About these data: all values are estimated by a machine-learned model of the named method and are neither calculated nor measured. Some random noise has been added.

Note that the ML-predicted r2SCAN interfacial segregation energy for a single Al interstitial where ScRu meets Si(111) (remark: an idealized interface) is -2.6 eV.
Density functional theory with ML-predicted r2SCAN puts the best-site segregation energy for one As atom in place of a host Si atom at the buried interface of Gd5Si3-covered Si(111) (remark: an idealized interface) at about -1.35 eV.
In the ML-predicted r2SCAN description of an interface between Pd3Sn (relaxed from COD 9004160) and SiGe(001) containing interstitial Na (remark: an idealized interface), the interface segregation energy is -0.8 eV.
The dopant segregation energy that ML-predicted r2SCAN assigns to an extra Au atom between lattice sites at the interface between Zr2Ag (relaxed from COD 1509570) and Ge(001) (remark: an idealized interface) is -2.7 eV.
With ML-predicted r2SCAN, the interface segregation energy for a single Sn atom replacing Ge at the plane of contact between ZrSi2 and Ge(001) (remark: an idealized interface) is -0.08 eV.
Applied to an interstitial Cl atom placed at the Mo3Si (A15)-on-Si(110) interface (remark: an idealized interface), ML-predicted r2SCAN gives the interfacial segregation energy as about -2.8 eV.
The ML-predicted r2SCAN number for the segregation energy per dopant atom of Cu at an interstitial site at the interface that SiGe(110) forms with Ba (remark: an idealized interface) is -1.5 eV.
ML-predicted r2SCAN predicts the interfacial segregation energy for Se at a site normally held by Si placed at the Er2Pt-on-Si(001) interface (remark: an idealized interface) to be -3.42 eV.
